Values estimated by a neural network for materials that may not exist (not simulated directly).

Q: What does ML-r²SCAN+rVV10 give for amorphous Zr41Si33Al26 oxide (remark: a learned potential made the glass)?
A: The elastic modulus is 107 GPa.

Q: What does ML-r²SCAN+rVV10 give for amorphous La–Al–Zr–Hf–O–N (11.9 at.% La, 11.1 at.% Al, 10 at.% Zr, 5.4 at.% Hf, 54.2 at.% O and 7.4 at.% N) (remark: a learned potential made the glass)?
A: The elastic modulus is 113 GPa.

Task: estimate the ML-r²SCAN+rVV10 result for amorphous Hf–Te–O (31 at.% Hf, 2.3 at.% Te and 66.7 at.% O) (remark: a learned potential made the glass).
Answer: elastic modulus 140 GPa

Task: estimate the ML-r²SCAN+rVV10 result for amorphous Hf–Ti–Nb–O (20.1 at.% Hf, 6.8 at.% Ti, 5.5 at.% Nb and 67.6 at.% O) (remark: a learned potential made the glass).
Answer: elastic modulus 132 GPa

Q: What does ML-r²SCAN+rVV10 give for amorphous GeAsTe (atomic ratio Ge:As:Te = 19:57:24) (remark: a learned potential made the glass)?
A: The elastic modulus is 28 GPa.

Task: estimate the ML-r²SCAN+rVV10 result for amorphous Zn–W–In–O (35.1 at.% Zn, 6.1 at.% W, 2.2 at.% In and 56.6 at.% O) (remark: a learned potential made the glass).
Answer: elastic modulus 81 GPa

Q: What does ML-r²SCAN+rVV10 give for amorphous Ge–Zr–O (24.7 at.% Ge, 8.7 at.% Zr and 66.7 at.% O) (remark: a learned potential made the glass)?
A: The elastic modulus is 64 GPa.

Task: estimate the ML-r²SCAN+rVV10 result for amorphous Hf–Zn–O–N (34 at.% Hf, 6.5 at.% Zn, 29.8 at.% O and 29.8 at.% N) (remark: a learned potential made the glass).
Answer: elastic modulus 155 GPa

Task: estimate the ML-r²SCAN+rVV10 result for amorphous Zr46Hf39Al15 oxide (remark: a learned potential made the glass).
Answer: elastic modulus 144 GPa

Task: estimate the ML-r²SCAN+rVV10 result for amorphous PtFe (atomic ratio Pt:Fe = 57:43, density 2.895 g/cm³) (remark: a learned potential made the glass).
Answer: elastic modulus 187 GPa

Q: What does ML-r²SCAN+rVV10 give for amorphous Sn43Ga35Hf12Si10 oxide (remark: a learned potential made the glass)?
A: The elastic modulus is 123 GPa.

Task: estimate the ML-r²SCAN+rVV10 result for amorphous P79Pb21 oxide (remark: a learned potential made the glass).
Answer: elastic modulus 44 GPa